Approximate values: calculated results with some random noise added.

If approximate r2SCAN with HSE06 band edges is used for ScCu on 6H-SiC(000-1) (remark: this method failed its lab check), the resulting Ec − EF at the interface is 1.03 eV.
At the approximate r2SCAN+rVV10 with HSE06 band edges level, the Ec − EF at the interface for hexagonal Ti2AlC(0001) deposited on cubic aluminum antimonide (110) (remark: this method failed a lab check: a barrier's change between two metals on one substrate) is about 0.45 eV.
For reference, the approximate r2SCAN with HSE06 band edges Ec − EF at the interface for an YCu2/6H-SiC(0001) stack (remark: this method failed its lab check) is 0.75 eV.
Q: What is the approximate r2SCAN+rVV10 with HSE06 band edges Ec − EF at the interface for tetragonal tantalum phosphide (001) deposited on monoclinic Ba3As14(010) (remark: this method failed a lab check: a barrier's change between two metals on one substrate)? A: about 0.95 eV.
Entry for amorphous Hf1O1.22N0.52 on SiGe (remark: a learned potential made the glass; this method failed its lab check): approximate r2SCAN with hybrid band edges ΔEc (insulator relative to the semiconductor) = about 1.72 eV.
Approximate r2SCAN+rVV10 with HSE06 band edges Ec − EF at the interface for hexagonal Ti2AlN(0001) deposited on hexagonal silicon nitride (10-10) (remark: this method failed a lab check: a barrier's change between two metals on one substrate): 3.0 eV.
Next is the indium(001)–1L hafnium diselenide interface (remark: this method failed a lab check: a barrier's change between two contacts, against spectra), where approximate r2SCAN+rVV10 with HSE06 band edges puts the Ec − EF at the interface at about -0.1 eV.
With exchange and correlation described by approximate r2SCAN+rVV10 with HSE06 band edges, the Ec − EF at the interface for cubic chromium(100) deposited on tetragonal barium calcium tungstate (001) (remark: this method failed a lab check: a barrier's change between two metals on one substrate) is 1.28 eV.
Evaluating the Ec − EF at the interface for Re on ZnO(0001) (remark: this method failed its lab check) with approximate r2SCAN with HSE06 band edges gives -0.87 eV.
Going by approximate r2SCAN+rVV10 with HSE06 band edges, the Ec − EF at the interface for hexagonal palladium silicide (10-10) deposited on orthorhombic SrSi6N8(100) (remark: this method failed a lab check: a barrier's change between two metals on one substrate) should be about 2.5 eV.
If you need the Ec − EF at the interface for orthorhombic dicobalt silicide (101) deposited on monoclinic magnesium molybdate (110) (remark: this method failed a lab check: a barrier's change between two metals on one substrate), approximate r2SCAN+rVV10 with HSE06 band edges gives 1.6 eV.
Estimated Ec − EF at the interface for PdCu3 on 3C-SiC(110) (remark: this method failed its lab check) (approximate r2SCAN with HSE06 band edges): about 0.5 eV.
This section concerns cubic platinum(110) deposited on orthorhombic scandium(III) telluride (001) (remark: this method failed a lab check: a barrier's change between two metals on one substrate), whose Ec − EF at the interface in approximate r2SCAN+rVV10 with HSE06 band edges is 0.29 eV.
Based on approximate r2SCAN with HSE06 band edges, the Ec − EF at the interface for MoNi3 on GaAs(110) (remark: this method failed its lab check) is estimated at about 0.4 eV.
For a system consisting of a PdSn3/3C-SiC(001) stack (remark: this method failed its lab check), the approximate r2SCAN with HSE06 band edges Ec − EF at the interface is about 1.0 eV.
The Ec − EF at the interface for rhombohedral nickel(II) sulfide (02-21) deposited on cubic zinc sulfide (110) (remark: this method failed a lab check: a barrier's change between two metals on one substrate), according to approximate r2SCAN+rVV10 with HSE06 band edges, is about 1.91 eV.
With approximate r2SCAN with HSE06 band edges, the Ec − EF at the interface for a rhodium dioxide/zinc sulfide (001) stack (remark: this method failed its lab check) is 2.27 eV.
The Ec − EF at the interface for rhodium(111)/K2NiF4-structured strontium orthotitanate (001), according to approximate r2SCAN+rVV10 with HSE06 band edges, is 1.49 eV.
